At the ML-r2SCAN level, ScMgZn [P6_3/mmc, no. 194] shows a resistivity times mean free path of 12.7 ×10⁻¹⁶ Ω m².

According to ML-r2SCAN+rVV10, Ca2C [R-3m] has a resistivity times mean free path of 23.7 ×10⁻¹⁶ Ω m².

According to ML-r2SCAN, Sr2Pt3CuAl4 [P-43m] has a resistivity times mean free path of 13.3 ×10⁻¹⁶ Ω m².

According to ML-r2SCAN, Sr3PdAg3 [C2/m] has a resistivity times mean free path of 25.8 ×10⁻¹⁶ Ω m².

At the ML-r2SCAN level, La3Fe4Ti4 [I-43m, no. 217] shows a resistivity times mean free path of 25.0 ×10⁻¹⁶ Ω m².

According to ML-r2SCAN, V2Ni3Pd4 [C2/m, no. 12] has a resistivity times mean free path of 15.7 ×10⁻¹⁶ Ω m².

At the ML-r2SCAN+rVV10 level, Ba4Mg3Sn8HgPd6 [Cm] shows a resistivity times mean free path of 21.5 ×10⁻¹⁶ Ω m².

According to ML-r2SCAN, Sr3CaMg8Sc8 [P-6m2, no. 187] has a resistivity times mean free path of 30.6 ×10⁻¹⁶ Ω m².

At the ML-r2SCAN level, Nb4P3 [Imm2, no. 44] shows a resistivity times mean free path of 24.5 ×10⁻¹⁶ Ω m².

According to ML-r2SCAN, BaRhO3 [Pnma, no. 62] has a resistivity times mean free path of 59.1 ×10⁻¹⁶ Ω m².

At the ML-r2SCAN level, ScYGe2Ni8 [R3m, no. 160] shows a resistivity times mean free path of 15.4 ×10⁻¹⁶ Ω m².

At the ML-r2SCAN level, La3Ni4Fe2 [C2/m] shows a resistivity times mean free path of 31.9 ×10⁻¹⁶ Ω m².

According to ML-r2SCAN, Sc2La2Pd [P4/mbm, no. 127] has a resistivity times mean free path of 20.3 ×10⁻¹⁶ Ω m².

According to ML-r2SCAN, Ba2Zn5Si3 [P4mm] has a resistivity times mean free path of 25.1 ×10⁻¹⁶ Ω m².

At the ML-r2SCAN level, SrPt3In4 [P4/mmm, no. 123] shows a resistivity times mean free path of 12.8 ×10⁻¹⁶ Ω m².

According to ML-r2SCAN, Ti4V2C3S3 [C2/c, no. 15] has a resistivity times mean free path of 22.8 ×10⁻¹⁶ Ω m².

According to ML-r2SCAN, Zn2PtIr [Cmcm, no. 63] has a resistivity times mean free path of 12.3 ×10⁻¹⁶ Ω m².

According to ML-r2SCAN, HfZr2TeAsP [I4/mmm] has a resistivity times mean free path of 23.9 ×10⁻¹⁶ Ω m².

According to ML-r2SCAN, Ca2ZnIn3Co7Pt7 [P-4m2, no. 115] has a resistivity times mean free path of 19.3 ×10⁻¹⁶ Ω m².

At the ML-r2SCAN level, Ca8La16In7Ga [Pmm2, no. 25] shows a resistivity times mean free path of 48.8 ×10⁻¹⁶ Ω m².

At the ML-r2SCAN level, Mg6SiNi3Pd13 [Amm2, no. 38] shows a resistivity times mean free path of 19.1 ×10⁻¹⁶ Ω m².

At the ML-r2SCAN level, Sr6AuIn [I4/mmm, no. 139] shows a resistivity times mean free path of 25.8 ×10⁻¹⁶ Ω m².

According to ML-r2SCAN, NbTa5C4 [C2/m, no. 12] has a resistivity times mean free path of 22.2 ×10⁻¹⁶ Ω m².

At the ML-r2SCAN level, Ba3Nb2Al3Ga5Au11 [Cm] shows a resistivity times mean free path of 28.9 ×10⁻¹⁶ Ω m².

At the ML-r2SCAN+rVV10 level, Sn4SbTeSe2 [P2/m, no. 10] shows a resistivity times mean free path of 21.0 ×10⁻¹⁶ Ω m².

According to ML-r2SCAN, Sr2In2Zn [C2/m] has a resistivity times mean free path of 25.2 ×10⁻¹⁶ Ω m².

According to ML-r2SCAN, MnFe2Pt5 [Cmmm, no. 65] has a resistivity times mean free path of 18.3 ×10⁻¹⁶ Ω m².

According to ML-r2SCAN, BaFe2P4 [Fddd, no. 70] has a resistivity times mean free path of 49.0 ×10⁻¹⁶ Ω m².

According to ML-r2SCAN, Hf3Zr3Fe8P8 [Immm, no. 71] has a resistivity times mean free path of 33.4 ×10⁻¹⁶ Ω m².

According to ML-r2SCAN+U, Ca4LaTi5O15 [Cmme, no. 67] has a resistivity times mean free path of 56.8 ×10⁻¹⁶ Ω m².

At the ML-r2SCAN level, Y3P2S [P-3m1, no. 164] shows a resistivity times mean free path of 23.5 ×10⁻¹⁶ Ω m².

According to ML-r2SCAN, Rh2PdAl8 [P-1, no. 2] has a resistivity times mean free path of 16.5 ×10⁻¹⁶ Ω m².